Machine-learning estimates, not calculations

According to ML-predicted r2SCAN+rVV10, a film of hexagonal Pt2Si3(0001) on hexagonal Al5C3N(0001) (remark: this method failed a lab check: work of separation) has an interface separation energy of 1.61 J/m².

According to ML-predicted r2SCAN+rVV10, a film of orthorhombic V2MoO8(010) on monoclinic Ca3WO6(010) has an interface separation energy of 1.76 J/m².

At the ML-predicted r2SCAN+rVV10 level, a film of hexagonal Zr(0001) on orthorhombic TiSi(001) shows an interface separation energy of 3.38 J/m².

At the ML-predicted r2SCAN+rVV10 level, Sr(111) on SrO-ended SrTiO3(001) (cubic perovskite structure) (remark: this method failed a lab check: a work of adhesion's change between two substrates) shows a work of interfacial separation per unit area of 0.74 J/m².

According to ML-predicted r2SCAN+rVV10, Ba(110)/MgF2(110) (remark: this method failed a lab check: a work of adhesion's change between two substrates) has a work of interfacial separation per unit area of 0.57 J/m².

At the ML-predicted r2SCAN+rVV10 level, a film of trigonal MgI2(0001) on tetragonal Bi2O2Te(112) shows an interface separation energy of 0.22 J/m².

According to ML-predicted r2SCAN+rVV10, P-6m2 MoP(10-11) on Fddd SrN6(001) (remark: this method failed a lab check: work of separation) has an interface separation energy of 1.08 J/m².

At the ML-predicted r2SCAN+rVV10 level, a film of orthorhombic BaBr2(001) on cubic Mg2Sn(111) shows an interface separation energy of 0.67 J/m².

According to ML-predicted r2SCAN+rVV10, a film of monoclinic TaAs2(20-1) on orthorhombic Cr3C2(101) has an interface separation energy of 3.04 J/m².

At the ML-predicted r2SCAN+rVV10 level, Pm-3m PdCu3(100) on P-3m1 MgBr2(0001) (remark: this method failed a lab check: work of separation) shows an interface separation energy of 0.35 J/m².

At the ML-predicted r2SCAN+rVV10 level, I4/mmm NbPd3(001) on Pm-3m Cu3Au(100) shows an interface separation energy of 4.67 J/m².

According to ML-predicted r2SCAN+rVV10, P213 PdGa(110) on P-3m1 Ti2O(0001) has an interface separation energy of 3.92 J/m².